Estimated by a model fitted to DFT

- baddeleyite-type HfO2, Al(Hf)-Mn(Hf) complex: ML-estimated DFT-HSE06 binding energy (positive if they attract) (Al_Hf(0) + Mn_Hf(+2) → Al_Hf–Mn_Hf(+2)) 0.59 eV
- alpha-Al2O3, N(O)-Ta(Al) complex: ML-estimated DFT-HSE06 (remark: shallow levels aren't counted) transition level above valence band (0/-1) 6.66 eV